Surrogate-model predictions

ML-HSE06 run on argutite (GeO2), nearest-neighbor pair of interstitial C and the Ge vacancy finished: binding energy (positive if they attract) (v_Ge(-3) + C_i(+1) → v_Ge–C_i(-2)) = 5.71 eV
ML-estimated HSE06 run on 4H-silicon carbide, defect pair of Au at the Si position and vanadium at the Si position finished: binding energy of the complex (Au_{Si}′ + vanadium_{Si}^× → (Au_{Si}–vanadium_{Si})′, isolated defects minus complex) = 0.74 eV
ML-estimated HSE06 run on α-Al2O3, substitutional rhenium on the aluminum sublattice paired with a W_Al substitution finished: binding energy of the complex formed via Re_Al(0) + W_Al(0) → Re_Al–W_Al(0) = 1.01 eV
ML-estimated HSE06 run on monoclinic HfO2 (P21/c), In atom occupying a Hf site next to Se substituting for O finished: stabilization energy of the pair in In_Hf(+1) + Se_O(+6) → In_Hf–Se_O(+7) = 1.86 eV
estimated HSE06 run on β-Ga2O3, W occupying one Ga site immediately neighbouring a single Te atom replacing O finished: binding energy (positive if they attract) (Te_O(0) + W_Ga(+3) → Te_O–W_Ga(+3)) = 0.18 eV
ML-predicted HSE06 run on rhombohedral perovskite LaAlO3, Al_La-Mo_La pair finished: complex binding energy for total charge +1 = 0.31 eV
estimated HSE06 run on diamond cubic elemental silicon (Fd-3m), pair made of the vanadium interstitial and the Mn interstitial finished: binding energy (positive if they attract) (Mn_i(0) + vanadium_i(0) → Mn_i–vanadium_i(0)) = 1.29 eV
ML-estimated HSE06 run on HfZrO4 (Pc), nearest-neighbor pair of manganese in place of one zirconium atom and gallium in place of one hafnium atom, an ordered alloy finished: binding energy (positive if they attract) (Ga_Hf(0) + Mn_Zr(+1) → Ga_Hf–Mn_Zr(+1)) = 0.51 eV